Estimates, from a fitted model

For each compound: ML-estimated enthalpy of formation ΔH_f [eV atom⁻¹]; ML-estimated average atomic volume [Å³]
Np3P5S8 = -1.13 21.2
GdU2 = -0.02 25.0
Tb2Ce2Pa2Sn2O15 = -3.40 13.73
RbUS3 = -1.66 27.4
U1.19Er1.81O6 = -3.80 13.17
NpSiSb4 = -0.38 25.8
PaI5 = -1.01 43.4
PaP = -1.40 21.9
USO5 = -2.40 14.90
PrTh2Cl11 = -2.51 27.3
NpFe = -0.07 17.00
DyU2Sb4RhO15 = -2.35 14.59
Gd3Po11 = -0.68 34.5
AcF2 = -3.89 18.40